Throughout this document, values are a machine-learned model's estimates of what the named functional would produce, not calculations or measurements. Some random noise has been added.

The impurity-modified work of separation obtained with ML-predicted r2SCAN for the Cu(111)-on-molybdite-type MoO3(100) interface carrying Cl at an areal density of 8.1 nm^-2 (remark: not checked against measurements) is 0.1 J/m2.
The ML-predicted r2SCAN data give the impurity-modified work of separation for Pd(111) on rutile-type IrO2(110) with Cl at 10.0 atoms per nm² between them (remark: not checked against measurements) as 0.9 J/m2.
According to ML-predicted r2SCAN+rVV10, the interfacial work of separation (both surfaces relaxed, impurity retained by the one that binds it more strongly) for the Pt(001)/KCl(110) (rock salt structure) interface after the addition of C at 2.2 atoms per nm² (remark: this method failed a lab check: a work of adhesion's change between two substrates) equals 0.55 J/m2.
Using ML-predicted r2SCAN, we find that the relaxed separation work for the Cu(111)-on-Nb-ended NbB2(0001) (aluminium diboride structure) interface carrying Cr at 0.54 monolayer coverage (remark: not checked against measurements) is about 2.61 J/m².
Modelling the Ru(0001)/MgO(001) (rock salt structure) interface with 8.0 Si atoms per square nanometre (remark: this method failed a lab check: a work of adhesion's change between two substrates) with ML-predicted r2SCAN+rVV10, one finds that the work of separation is 0.6 J/m2.
Density functional theory with ML-predicted r2SCAN+rVV10 puts the interfacial work of separation for a layer of Sc(0001) on a substrate of B-ended ZrB2(0001) (aluminium diboride structure) with N at 4.9 atoms per nm² sandwiched between them (remark: this method has passed no lab check, and failed one on pairs that react) at 5.35 J/m².
The ML-predicted r2SCAN value of the relaxed separation energy per unit area for Pt(111)/fluorite-type CeO2(111) with an amount of S equivalent to 1/2 ML between film and substrate (remark: not checked against measurements) is 0.10 J/m².
Turning to the Ga(010)-on-rutile-type MgF2(110) interface carrying Zr at 10.1 atoms per nm² (remark: not checked against measurements), the ML-predicted r2SCAN work of separation after relaxation amounts to 0.4 J/m².
For the La(111)/CrB-type TaB(111) interface with an amount of O equivalent to 2.00 ML (remark: this method has passed no lab check, and failed one on pairs that react), the work of separation (relaxed separated slabs minus the joined interface, per unit area, with the impurity on its preferred side) expected from ML-predicted r2SCAN+rVV10 is 1.4 J/m².
For reference, the ML-predicted r2SCAN work of separation (relaxed, with the impurity staying on whichever surface gives the lower energy) for Au(001) bonded to TaN-ended Ta2N(10-11) (ε-Fe2N structure) with S at 0.18 monolayer coverage in between (remark: not checked against measurements) is 1.29 J/m2.
Applied to zircon-type YVO4(100) coated with Re(0001), with 4.5e14 B atoms per square centimetre at the boundary (remark: not checked against measurements), ML-predicted r2SCAN gives the work of separation (relaxed, with the impurity staying on whichever surface gives the lower energy) as 1.0 J/m².
The entry for the Rh(001)/delafossite-type PdCoO2(01-12) interface with a sheet density of 4.6e14 C atoms per cm² (remark: not checked against measurements) records the ML-predicted r2SCAN relaxed separation work as 1.4 J/m2.
The relaxed work of separation (cost per unit area of detaching the film, with the impurity on the more favourable face) obtained with ML-predicted r2SCAN+rVV10 for a film of Cu(001) on ZrO2-ended cubic perovskite-type BaZrO3(001) with 4.5 F atoms per square nanometre at the interface (remark: this method failed a lab check: a work of adhesion's change between two substrates) is 1.2 J/m².
For reference, the ML-predicted r2SCAN+rVV10 relaxed film-substrate work of separation for Au(111)/NbC(110) (rock salt structure) with a sheet density of 1.0e15 C atoms per cm² between film and substrate (remark: this method has passed no lab check, and failed one on pairs that react) is about 1.3 J/m2.
Note on an interface holding N impurities at 1.3e15 cm⁻² between Pd(111) and La2O3(0001) (A-type sesquioxide structure) (remark: not checked against measurements): relaxed interfacial work of separation with ML-predicted r2SCAN is 0.1 J/m2.
Q: What is the ML-predicted r2SCAN relaxed work of separation (cost per unit area of detaching the film, with the impurity on the more favourable face) for the Sb(0001)/La2O3(0001) (A-type sesquioxide structure) interface after the addition of a sheet density of 5.8e14 H atoms per cm² (remark: not checked against measurements)? A: 0.27 J/m².
As for Cu(111) on MgB2(10-11) (aluminium diboride structure) with B at 0.17 monolayer coverage trapped beneath the film (remark: not checked against measurements), the work of separation after relaxation with ML-predicted r2SCAN comes out at about 2.50 J/m².
